Estimates from a network trained on simulations for known or invented materials (not first-principles results)

Crystal & Symmetry & Case & Theory & Remark & Result \\
\hline
Cs2AsP2 & Fmmm & at 300 K & ML-r2SCAN+rVV10 & - & lattice thermal conductivity without isotope scattering 0.6 W/m·K \\
crystalline V3WN4 electrode on ZrO2, with 7 O/nm² at the interface & - & - & ML-r2SCAN & a learned potential made the glass; this method failed a lab check & eWF 5.3 eV \\
amorphous GeAsS (atomic ratio Ge:As:S = 21:13:66) & - & - & ML-r2SCAN+D3 & a learned potential made the glass & energy of formation (E_form) -0.2 eV/atom \\
TiAl2O5 & No. 63 & H_i & ML-r2SCAN with HSE06 band edges & further charges may be stable & (0/−1) thermodynamic transition level above the valence band edge 4.5 eV \\
Zn6In4Ca & No. 187 & - & ML-r2SCAN & - & K0 59 GPa \\
amorphous Si–Ta–Nb–O (16 at.% Si, 12.3 at.% Ta, 2.5 at.% Nb and 69.1 at.% O) & - & - & ML-r2SCAN & a learned potential made the glass & static dielectric constant 9 \\
amorphous Hf0.9Si0.1O2 on 4H-SiC & - & - & ML-r2SCAN with hybrid band edges & a learned potential made the glass; this method failed a lab check & conduction-band offset ΔEc (Hf0.9Si0.1O2 relative to 4H-SiC) 1.1 eV \\
Mn2OPt3(131) surface & No. 65 & - & ML-RPBE & - & RPBE Ead(COOH) -0.7 eV \\